- La₄Ge₃Te in I4/mmm, tetragonal: ML-r2SCAN electron-phonon resistivity at 300 K 67 uOhm cm
- BiInO₂ in P2₁/m, monoclinic: ML-PBEsol with spin–orbit coupling electron-phonon resistivity at 300 K 19.5 uOhm cm
- MgPt3Bi8 in P2/m: ML-PBEsol electron-phonon resistivity at 300 K 28.0 uOhm cm
- Li8In4Pd6N3 in I4/mmm: ML-PBEsol electron-phonon resistivity at 300 K 14.5 uOhm cm
- Y₂CuSb₄ in P4̄m2, tetragonal: ML-PBEsol with spin–orbit coupling electron-phonon resistivity at 300 K 22.8 uOhm cm
- TaAlGe in Cmcm: ML-PBEsol electron-phonon resistivity at 300 K 25.2 uOhm cm
- Y₂B₃ in Cmcm, orthorhombic: ML-PBEsol electron-phonon resistivity at 300 K 36.2 uOhm cm
- Lu₃Cu₄Pd₄ in Immm, orthorhombic: ML-r2SCAN electron-phonon resistivity at 300 K 15.3 uOhm cm
- Fe2CoNiN in P4/mmm: ML-r2SCAN electron-phonon resistivity at 300 K 36.8 uOhm cm
- TbMnGe in Pnma, orthorhombic: ML-r2SCAN electron-phonon resistivity at 300 K 131 uOhm cm
- BaNi2As4 in Fddd: ML-r2SCAN electron-phonon resistivity at 300 K 60 uOhm cm
- Mg₃Mo₂P₁₀Pt₃ in Imm2, orthorhombic: ML-r2SCAN electron-phonon resistivity at 300 K 72 uOhm cm
- Ta4CoP in I422: ML-r2SCAN electron-phonon resistivity at 300 K 73 uOhm cm
- TaAu₂ in P6₂22, hexagonal: ML-PBEsol with spin–orbit coupling electron-phonon resistivity at 300 K 47 uOhm cm
- CaPt2CuB in Cmmm: ML-r2SCAN electron-phonon resistivity at 300 K 14.6 uOhm cm
- Y₁₂Al₇Ge in I4/mcm, tetragonal: ML-r2SCAN electron-phonon resistivity at 300 K 189 uOhm cm